Values estimated by a neural network for real and hypothetical materials (not simulated directly)

According to ML-GW (G0W0 from r2SCAN), BaReO4F (C2/m, #12) has a predicted smallest direct gap including spin–orbit coupling (SOC) of 7.14 eV.

According to ML-r2SCAN+rVV10, Sr4Zr3ScSb3As2P (P4/nmm, #129) has a bandwidth of hyperbolic dispersion of 0.166 eV.

At the ML-r2SCAN level, Ba4GeP4 (P42/nmc, #137) shows a polaronic hole mass of 1.28 mₑ.

According to ML-r2SCAN+rVV10, Fm-3m CoSi2(110) on Pbam Ti9Se2(010) has a shortest nearest-neighbor distance across the interface of 2.41 angstrom.

According to ML-r2SCAN, TaZn3MoPt3 (P63mc, #186) has a spectral reflectance R(λ) at 633 nm of 55.7 %.

At the ML-r2SCAN+rVV10 level, a TiRu(110)/Mo3Ga(111) junction shows a shortest nearest-neighbor distance across the interface of 2.49 angstrom.

According to ML-r2SCAN+rVV10 shifted to the HSE06 gap, CsNaZnBr4 (P21/m, #11) has a direct absorption coefficient at 589 nm of 0.0 per μm.

According to ML-HSE06, CuSeO4 (Cmcm) has a below-bandgap Fresnel reflectance of 0.088.

At the ML-r2SCAN level, Zr3Mn2Si4 (C2/m, #12) shows a cell volume per atom of 16.2 Å3/atom.

According to ML-r2SCAN+rVV10, Hf2VTe6 (P-1, #2) has a spin polarization P of the electric current of -16 %.

At the ML-r2SCAN+rVV10 level, Fd-3m MgCu2(110) on Fd-3m Si(110), fit 2 shows a shortest nearest-neighbor distance across the interface of 2.29 angstrom.

At the ML-r2SCAN level, Pd2AlSn4 (R-3m, #166) shows an ε_2 at 1.5 eV excluding the intraband (Drude) term of 35.3.